Formula & Symmetry & Method & Refractive index at 589 nm (along c) \\
\hline
rubidium barium hydride (Rb$_{3}$BaH$_{5}$) & No. 140 & ML-r²SCAN shifted to the HSE06 gap & 1.74 \\
lead oxide (PbO) & No. 87 & ML-r²SCAN+rVV10 shifted to the HSE06 gap & 2.54 \\